Formula	Method	Remark	VBO (film − the substrate) [eV]
SrB6C8(100) (Imm2) with a CaH2(011) (Pnma) overlayer	ML-r2SCAN+rVV10 with HSE06 band edges	-	-1.3
WS2(0001) (P63/mmc) with a Ga4GeO8(20-1) (C2/m) overlayer	ML-r2SCAN+rVV10 with HSE06 band edges	-	-4.3
La4Ti3O12(0001) (R-3) with a La2SiO5(010) (P21/c) overlayer	ML-r2SCAN+rVV10 with HSE06 band edges	-	-0.1
SiB3(110) (Imma) with a SrBi2Ta2O9(100) (Cmc21) overlayer	ML-r2SCAN+rVV10 with HSE06 band edges	-	-2.1
F-43m ErNiSb(110) on Pnma BaCO3(001)	ML-r2SCAN+rVV10 with HSE06 band edges	4f levels left out	4.6
SiC2N4(100) (Pn-3m) with a GaS(0001) (P63/mmc) overlayer	ML-r2SCAN+rVV10 with HSE06 band edges	-	1.3
SnO2(110) (P42/mnm) with a RuS2(100) (Pa-3) overlayer	ML-r2SCAN+rVV10 with HSE06 band edges	-	1.7
Fm-3m PbS(100) on Fm-3m CaF2(111)	ML-r2SCAN+rVV10 with HSE06 band edges	-	5.2
HfSe2(0001) (P-3m1) with a PbTiO3(110) (Pm-3m) overlayer	ML-r2SCAN+rVV10 with HSE06 band edges	-	-0.3
LiRhO2(10-14) (R-3m) with a BeO(10-10) (P63mc) overlayer	ML-r2SCAN+rVV10 with HSE06 band edges	-	-2.5
AlSb(110) (F-43m) with a Ca2Si(011) (Pnma) overlayer	ML-r2SCAN+rVV10 with HSE06 band edges	-	0.5
P-3m1 Tm2O2S(01-11) on R-3m RbLuO2(0001)	ML-r2SCAN+rVV10 with HSE06 band edges	4f levels left out	-3.2
AlGaAs2(100) (P-4m2) [zincblende (110)] with a GeS(100) (Pnma) overlayer	ML-r2SCAN+rVV10 with HSE06 band edges	-	-0.1
MoSe2(0001) (P63/mmc) with a Rb2O(110) (Fm-3m) overlayer	ML-r2SCAN+rVV10 with HSE06 band edges	-	0.5
PdS2(001) (Pbca) with a NdNbO4(010) (C2/c) overlayer	ML-r2SCAN+rVV10 with HSE06 band edges	4f levels left out	-2.7
Cmc21 SrBi2Ta2O9(100) on F-43m GaAs(100), fit 2	ML-r2SCAN+rVV10 with HSE06 band edges	-	-2.8
Si3Ge(110) (P-4m2) [diamond structure (100)] with a CuSbS2(001) (Pnma) overlayer	ML-r2SCAN+rVV10 with HSE06 band edges	-	-0.5
BaS(100) (Fm-3m) with a BaHI(001) (P4/nmm) overlayer	ML-r2SCAN+rVV10 with HSE06 band edges	-	-0.6
I41/amd ZrSiO4(100) on R-3c Al2O3(0001)	ML-r2SCAN+rVV10 with HSE06 band edges	-	-1.0
GaF3(01-12) (R-3c) with a CsBr(110) (Pm-3m) overlayer, lattice match 2	ML-r2SCAN+rVV10 with HSE06 band edges	-	5.9
Si(100) (Fd-3m) with a FeSe2(101) (Pnnm) overlayer, lattice match 3	ML-r2SCAN+rVV10 with HSE06 band edges	-	-0.3
Pm-3m CsCl(100) on F-43m BP(110)	ML-r2SCAN+rVV10 with HSE06 band edges	-	-1.2
Ge(110) (Fd-3m) with a WSe2(0001) (P63/mmc) overlayer, lattice match 3	ML-r2SCAN+rVV10 with HSE06 band edges	-	-0.6
InSe(0001) (P63/mmc) with a Na2Te(110) (Fm-3m) overlayer	ML-r2SCAN+rVV10 with HSE06 band edges	-	0.5